Correction: the ML-estimated formation enthalpy of ThCd2S4 is -1.36 eV/atom.